Within ML-r²SCAN+rVV10, a hexagonal SrP(10$\bar{1}$0)/cuprite Cu$_{2}$O(111) junction (remark: this method failed a lab check) is found to have a work of separation of 1.98 J/m².
Within ML-r²SCAN+rVV10, a cubic Nb$_{3}$Pt(111)/trigonal MgAl$_{2}$C$_{2}$(0001) junction (remark: this method failed a lab check) is found to have a work of separation of 2.74 J/m².
Within ML-r²SCAN+rVV10, Fm-3m La(100) on Cmcm CrB(111) (remark: this method failed a lab check) is found to have a work of separation of 2.99 J/m².
Within ML-r²SCAN+rVV10, P4/nmm WO3(001) on Fm-3m MgO(100) (remark: this method failed a lab check) is found to have a work of separation of 0.40 J/m².
Within ML-r²SCAN+rVV10, a rhombohedral RbPrSe$_{2}$(0001)/cubic ZnS(100) junction (remark: this method failed a lab check) is found to have a work of separation of 0.33 J/m².
a cubic NiAl(110)/rhombohedral BiI$_{3}$(01$\bar{1}$2) junction was studied in ML-r²SCAN+rVV10 (remark: this method failed a lab check), where its work of separation equals 0.64 J/m².
Within ML-r²SCAN+rVV10, P63/mmc Dy(0001) on P213 RuSi(100) (remark: this method failed a lab check) is found to have a work of separation of 3.84 J/m².
Within ML-r²SCAN+rVV10, an orthorhombic Pd$_{7}$Se$_{4}$(100)/B2 ThTe(110) junction (remark: this method failed a lab check) is found to have a work of separation of 2.87 J/m².
a cubic Fe(110)/tetragonal SnO$_{2}$(110) junction was studied in ML-r²SCAN+rVV10 (remark: this method failed a lab check), where its work of separation equals 2.32 J/m².
Ia-3 In2O3(110) on Pnnm FeP2(010), fit 3 was studied in ML-r²SCAN+rVV10 (remark: this method failed a lab check), where its work of separation equals 1.65 J/m².
a hexagonal MoS$_{2}$(0001)/tetragonal CuGaS$_{2}$(110) junction was studied in ML-r²SCAN+rVV10 (remark: this method failed a lab check), where its work of separation equals 0.27 J/m².
I4/mmm In(110) on I4/mmm Ba2SnO4(001) was studied in ML-r²SCAN+rVV10 (remark: this method failed a lab check), where its work of separation equals 0.63 J/m².
a monoclinic SrGeO$_{3}$(11$\bar{1}$)/hexagonal MoSe$_{2}$(0001) junction was studied in ML-r²SCAN+rVV10 (remark: this method failed a lab check), where its work of separation equals 0.29 J/m².
Pm-3n W(111) on Fm-3m La(111) was studied in ML-r²SCAN+rVV10 (remark: this method failed a lab check), where its work of separation equals 3.65 J/m².
a cubic RuAl(100)/cubic BaTe(100) junction was studied in ML-r²SCAN+rVV10 (remark: this method failed a lab check), where its work of separation equals 1.89 J/m².
Within ML-r²SCAN+rVV10, Pnma MoO3(100) on Im-3m Mo(111) (remark: this method failed a lab check) is found to have a work of separation of 2.54 J/m².
a tetragonal ZnSnP$_{2}$(100)/monoclinic YTaO$_{4}$(11$\bar{1}$) junction, coincidence cell 2 was studied in ML-r²SCAN+rVV10 (remark: this method failed a lab check), where its work of separation equals 0.58 J/m².
Within ML-r²SCAN+rVV10, a tetragonal SrO$_{2}$(001)/orthorhombic CaCl$_{2}$(100) junction (remark: this method failed a lab check) is found to have a work of separation of 0.25 J/m².
a cubic SrS(100)/α-Ge$_{3}$N$_{4}$(10$\bar{1}$0) junction was studied in ML-r²SCAN+rVV10 (remark: this method failed a lab check), where its work of separation equals 1.22 J/m².
a tetragonal TiGa$_{3}$(001)/B2 TmTl(110) junction, coincidence cell 2 was studied in ML-r²SCAN+rVV10 (remark: this method failed a lab check), where its work of separation equals 2.41 J/m².
Within ML-r²SCAN+rVV10, a hexagonal PtSn(10$\bar{1}$0)/trigonal BaZnO$_{2}$(10$\bar{1}$2) junction, coincidence cell 2 (remark: this method failed a lab check) is found to have a work of separation of 1.46 J/m².
Pnnm Ti2Se(010) on P-6m2 WN(10-10) was studied in ML-r²SCAN+rVV10 (remark: this method failed a lab check), where its work of separation equals 3.21 J/m².
a cubic ThN(100)/orthorhombic FeB(210) junction, coincidence cell 2 was studied in ML-r²SCAN+rVV10 (remark: this method failed a lab check), where its work of separation equals 2.82 J/m².
Within ML-r²SCAN+rVV10, a hexagonal PrBr$_{3}$(10$\bar{1}$0)/trigonal BaMg$_{2}$P$_{2}$(0001) junction (remark: this method failed a lab check) is found to have a work of separation of 0.21 J/m².
Fd-3m Ge(100) on Pm-3m SrTiO3(100) was studied in ML-r²SCAN+rVV10 (remark: this method failed a lab check), where its work of separation equals 1.18 J/m².
a trigonal La$_{2}$O$_{3}$(01$\bar{1}$1)/monoclinic MoO$_{2}$(10$\bar{1}$) junction was studied in ML-r²SCAN+rVV10 (remark: this method failed a lab check), where its work of separation equals 1.36 J/m².
Within ML-r²SCAN+rVV10, P63/mmc Mg(0001) on Imma BaAg2(011) (remark: this method failed a lab check) is found to have a work of separation of 1.00 J/m².
Within ML-r²SCAN+rVV10, Fd-3m YIr2(111) on P212121 Rb2S5(001) (remark: this method failed a lab check) is found to have a work of separation of 3.43 J/m².
a rhombohedral RbIO$_{3}$(11$\bar{2}$0)/rhombohedral Al$_{2}$O$_{3}$(01$\bar{1}$2) junction, coincidence cell 2 was studied in ML-r²SCAN+rVV10 (remark: this method failed a lab check), where its work of separation equals 0.87 J/m².
a hexagonal AlN(10$\bar{1}$0)/orthorhombic Ag$_{3}$Sn(001) junction, coincidence cell 2 was studied in ML-r²SCAN+rVV10 (remark: this method failed a lab check), where its work of separation equals 1.44 J/m².
Within ML-r²SCAN+rVV10, a L12 Ni$_{3}$Si(100)/AlB2-type YbSi$_{2}$(11$\bar{2}$0) junction (remark: this method failed a lab check) is found to have a work of separation of 4.17 J/m².
a cubic ScPt$_{3}$(110)/trigonal CaCd$_{2}$Sb$_{2}$(10$\bar{1}$1) junction was studied in ML-r²SCAN+rVV10 (remark: this method failed a lab check), where its work of separation equals 2.30 J/m².